Estimated by a model fitted to DFT

surrogate r2SCAN+rVV10 run on CuAl2(110)/Bi2Te2Se(0001) junction (remark: this method failed a lab check: work of separation) finished: work of separation = 0.55 J/m²